Estimates from a network trained on simulations (not simulated directly).

compound, space group, theory, result
monoclinic Rb2PaPuS4, "P2/m, no. 10", ML-r²SCAN+rVV10, DOS(E_F) (with SOC) 0.58 per eV per atom
orthorhombic La3Pd2Ga7, "Cmmm, no. 65", ML-r²SCAN, largest principal value of ω_p 4.2 eV
Sm8Mn2Te3Se9O2, P63mc, ML-r²SCAN and PBEsol+U, largest piezoelectric energy harvesting (PEH) figure of merit 0.5 GPa
monoclinic SrNi2BiSb, "P21/m, no. 11", ML-r²SCAN, hyperbolic bandwidth 0.00 eV
rhombohedral AgGaO2, "R-3m, no. 166", ML-r²SCAN+U, density-of-states mass of conduction electrons 0.4 m_e
EuBrF, P4/nmm, ML-r²SCAN, phonon free energy at 50 K 26 meV per atom
P4/nmm ZrSiSe(001) on Cmcm YGe(001), -, ML-r²SCAN+rVV10, Φ(ZrSiSe) − Φ(YGe) 1.6 eV
hexagonal VBe2C2, "P63/mmc, no. 194", ML-GGA-PBEsol, spin polarization ratio at the Fermi energy (absolute value) 4 %